## La3Mn3In2GaTe15 (space group P2/c), (201) surface
ML-r2SCAN+U results
surface energy σ: 0.34 J/m²

## cubic HfF (space group Fm3̄m, no. 225), (3 1 1) surface plane
ML-r²SCAN results
surface energy σ: 0.61 J/m²

## Ba4LaS5 (space group I4/m), (121) surface
ML-r²SCAN results
surface energy σ: 0.46 J/m²

## orthorhombic BaCaBiNbO₆ (space group P222, no. 16), (0 1 0) surface plane
ML-r²SCAN results
surface energy σ: 0.70 J/m²

## orthorhombic Ca₆Ir₅ (space group Immm, no. 71), (1 0 0) surface plane
ML-r²SCAN results
surface energy σ: 0.92 J/m²

## orthorhombic Cs₂KNa₈InSnSb₆ (space group Ibam, no. 72), (1 1 0) surface plane
ML-r2SCAN+rVV10 results
surface energy σ: 0.37 J/m²

## triclinic CaAu₆Zn₃ (space group P1, no. 1), (0 0 1) surface plane
ML-r²SCAN results
surface energy σ: 0.81 J/m²

## hexagonal BeS (space group P6₃mc, no. 186), (213̄0) surface plane
ML-r2SCAN+rVV10 results
surface energy σ: 0.83 J/m²

## orthorhombic BaGdAuSe₃ (space group Cmcm, no. 63), (1 2 0) surface plane
ML-r2SCAN+rVV10 results
surface energy σ: 0.63 J/m²

## triclinic Ba₈CrBi₄SeO₇ (space group P1̄, no. 2), (0 0 1) surface plane
ML-r²SCAN results
surface energy σ: 0.43 J/m²

## hexagonal Ru₇Si₃ (space group P6₃mc, no. 186), (101̄3) surface plane
ML-r²SCAN results
surface energy σ: 2.37 J/m²

## monoclinic Ti₈HgN₂ (space group C2/m, no. 12), (0 0 1) surface plane
ML-r²SCAN results
surface energy σ: 1.88 J/m²

## tetragonal Sr₂Cu₂SnGe (space group P4̄m2, no. 115), (0 0 1) surface plane
ML-r2SCAN+rVV10 results
surface energy σ: 0.67 J/m²

## orthorhombic Ir₂VTe₂ (space group Pnma, no. 62), (1 0 3) surface plane
ML-r²SCAN results
surface energy σ: 0.39 J/m²

## RhAlO3 (space group R3c), (11-20) surface
ML-r²SCAN results
surface energy σ: 2.30 J/m²

## tetragonal ordered Mg₀.₂₅Zn₀.₇₅S (space group I4̄2m, no. 121), (1 0 3) surface plane
ML-r²SCAN results
surface energy σ: 0.69 J/m²

## tetragonal LaCoGeSi₂ (space group I4mm, no. 107), (1 1 2) surface plane
ML-r²SCAN results
surface energy σ: 1.22 J/m²

## cubic Ca₁₂La₄Ge₄Te₁₁ (space group Fd3̄m, no. 227), (1 1 1) surface plane
ML-r2SCAN+rVV10 results
surface energy σ: 0.70 J/m²

## trigonal BaLaNpO₆ (space group P3̄1c, no. 163), (0001) surface plane
ML-r²SCAN results
surface energy σ: 0.54 J/m²

## orthorhombic K₃CoCl₆ (space group Cmc2₁, no. 36), (0 0 1) surface plane
ML-r2SCAN+rVV10 results
surface energy σ: 0.23 J/m²

## rhombohedral KHf₃N₄ (space group R3m, no. 160), (011̄8) surface plane
ML-r2SCAN+rVV10 results
surface energy σ: 1.32 J/m²

## LaY2Bi2 (space group P4/mbm), (100) surface
ML-r2SCAN+rVV10 results
surface energy σ: 0.97 J/m²

## tetragonal Hf₃Ni₄As₄ (space group I4̄2m, no. 121), (1 0 0) surface plane
ML-r2SCAN+rVV10 results
surface energy σ: 1.84 J/m²

## rhombohedral TiNb₃C₃ (space group R3m, no. 160), (112̄0) surface plane
ML-r²SCAN results
surface energy σ: 2.72 J/m²

## LaBiB2O6 (space group P-1), (01-1) surface
ML-r²SCAN results
surface energy σ: 0.55 J/m²

## orthorhombic SrPdPt₂O₆ (space group Cmmm, no. 65), (1 0 0) surface plane
ML-r²SCAN results
surface energy σ: 1.53 J/m²

## rhombohedral SnIn₂Te₄ (space group R3̄m, no. 166), (0001) surface plane
ML-r2SCAN+rVV10 results
surface energy σ: 0.12 J/m²

## rhombohedral S₃Sb₄O₉ (space group R3c, no. 161), (101̄7) surface plane
ML-r²SCAN results
surface energy σ: 0.23 J/m²

## tetragonal ScSn₂O₄(AsO₄) (space group I4̄2m, no. 121), (1 1 0) surface plane
ML-r²SCAN results
surface energy σ: 1.11 J/m²

## NiSn(BO3)2 (space group R-3), (01-12) surface
ML-r2SCAN+U results
surface energy σ: 1.15 J/m²

## orthorhombic Hf₂Ti₃Ge₄ (space group Pnma, no. 62), (0 0 1) surface plane
ML-r²SCAN results
surface energy σ: 1.97 J/m²

## tetragonal MnRhSn₄ (space group I422, no. 97), (1 1 1) surface plane
ML-r²SCAN results
surface energy σ: 0.75 J/m²